Estimated by a model fitted to DFT

Q: What does estimated r²SCAN+rVV10 give for Ta2GaC(0001) [P63/mmc] on a ZnF2(101) [P42/mnm] substrate (remark: this method failed a lab check: work of separation)?
A: The ideal work of separation (W_sep) is 1.8 J/m².

Q: What does estimated r²SCAN+rVV10 give for I4/mmm Mn2Au(001) on R-3c Ni3C(10-14)?
A: The ideal work of separation (W_sep) is 4 J/m².

Task: estimate the estimated r²SCAN+rVV10 result for Fe3Al(100) [Fm-3m] on an Au(100) [Fm-3m] substrate.
Answer: ideal work of separation (W_sep) 3.9 J/m²

Task: estimate the estimated r²SCAN+rVV10 result for P4/mmm PdHg(101) on Fm-3m NdSe(100).
Answer: ideal work of separation (W_sep) 1.6 J/m²

Q: What does estimated r²SCAN+rVV10 give for P63/mmc Nb2GaC(0001) on F-43m GaSb(111)A (remark: this method failed a lab check: work of separation)?
A: The ideal work of separation (W_sep) is 2.9 J/m².

Task: estimate the estimated r²SCAN+rVV10 result for Pnma LaYO3(100) on R3m GeTe(11-20).
Answer: ideal work of separation (W_sep) 1.1 J/m²

Q: What does estimated r²SCAN+rVV10 give for MgAg(100) [Pm-3m] on a PtGe2(110) [Pnnm] substrate?
A: The ideal work of separation (W_sep) is 1.8 J/m².

Q: What does estimated r²SCAN+rVV10 give for Fm-3m Mg2Ge(111) on I4/mmm Bi2O2Te(103)?
A: The ideal work of separation (W_sep) is 1 J/m².

Q: What does estimated r²SCAN+rVV10 give for F-43m AlP(110) on Pm-3m RbAu(110)?
A: The ideal work of separation (W_sep) is 0.9 J/m².

Task: estimate the estimated r²SCAN+rVV10 result for P-3m1 SrMg2N2(0001) on P63mc InN(0001)B.
Answer: ideal work of separation (W_sep) 2.3 J/m²

Q: What does estimated r²SCAN+rVV10 give for R-3m PdCoO2(0001) on R-3m GeSb2Te4(0001) (remark: this method failed a lab check: work of separation)?
A: The ideal work of separation (W_sep) is 2.4 J/m².

Q: What does estimated r²SCAN+rVV10 give for Fd-3m YIr2(110) on Cmcm ScGe(001)?
A: The ideal work of separation (W_sep) is 3.9 J/m².

Task: estimate the estimated r²SCAN+rVV10 result for TaC(100) [Fm-3m] on a Tl(10-10) [P63/mmc] substrate.
Answer: ideal work of separation (W_sep) 1 J/m²

Task: estimate the estimated r²SCAN+rVV10 result for YCo5(10-10) [P6/mmm] on a Ta2B(101) [I4/mcm] substrate.
Answer: ideal work of separation (W_sep) 5.3 J/m²

Task: estimate the estimated r²SCAN+rVV10 result for the interface between V(110) and KCl(001) (remark: this method failed a lab check: a work of adhesion's change between two substrates).
Answer: separation work 0.4 J/m²

Task: estimate the estimated r²SCAN+rVV10 result for I41/amd Sn(101) on I-42d AgGaTe2(110) (remark: this method failed a lab check: work of separation).
Answer: ideal work of separation (W_sep) 0.6 J/m²

Q: What does estimated r²SCAN+rVV10 give for CaZn2P2(0001) [P-3m1] on a Ba2NF(01-12) [R-3m] substrate?
A: The ideal work of separation (W_sep) is 0.6 J/m².

Q: What does estimated r²SCAN+rVV10 give for Ag2F(10-10) [P-3m1] on a SnO2(101) [P42/mnm] substrate (remark: this method failed a lab check: work of separation)?
A: The ideal work of separation (W_sep) is 1.6 J/m².

Task: estimate the estimated r²SCAN+rVV10 result for TiB(101) [Pnma] on a Pt2Si3(10-10) [P63/mmc] substrate.
Answer: ideal work of separation (W_sep) 4.2 J/m²

Q: What does estimated r²SCAN+rVV10 give for Hf5Al3N(10-10) [P63/mcm] on a Ni3Se2(10-11) [R32] substrate?
A: The ideal work of separation (W_sep) is 2.3 J/m².

Q: What does estimated r²SCAN+rVV10 give for TiC(100) [Fm-3m] on a Ho(10-10) [P63/mmc] substrate?
A: The ideal work of separation (W_sep) is 2.8 J/m².

Q: What does estimated r²SCAN+rVV10 give for HfC(100) [Fm-3m] on an IrSi(101) [Pnma] substrate?
A: The ideal work of separation (W_sep) is 2.9 J/m².

Task: estimate the estimated r²SCAN+rVV10 result for TaMoN(001) [P4/nmm] on a PbTiO3(100) [Pm-3m] substrate (remark: this method failed a lab check: work of separation).
Answer: ideal work of separation (W_sep) 1.9 J/m²

Q: What does estimated r²SCAN+rVV10 give for TaGe2(10-10) [P6222] on a Ti5Si4(001) [P41212] substrate?
A: The ideal work of separation (W_sep) is 3.5 J/m².